Estimates, from a fitted model

Columns: ML-estimated modulus of elasticity [GPa]; ML-estimated modulus of compression [GPa]; ML-estimated polycrystalline shear modulus [GPa]; ML-estimated formation energy [eV/atom]
SrNi2 | 83 83 31.8 -0.09
Fe2S3 | 95 62 37.9 -0.54
Ru0.35Cu0.65 | 197 185 71 0.14
Cu6Ge5 | 123 107 45.2 -0.02
Cu0.22Zn0.78SeO3 | 61 45.4 23.1 -1.24
Lu3As2Rh4 | 156 149 58 -1.02
Nb2N0.47Al0.53B | 354 226 146 -0.83
CrZnNb | 197 155 74 -0.08
Ti6Ta4C7N3 | 487 283 202 -1.16
Yb0.92Sc1.08Si2O7 | 201 158 70 -3.51
GaOCl (gallium oxide chloride) | 53 31.6 21.2 -1.89
MgLi2Si | 83 41.9 35.5 -0.32
TaZr4C5 | 447 239 189 -1.02
Fe3.6Ge0.4N0.95 | 190 169 71 -0.10
Hf0.05Zr0.95C0.94 | 399 223 168 -1.07
Nb9.4Al3.6 | 119 179 44.2 -0.21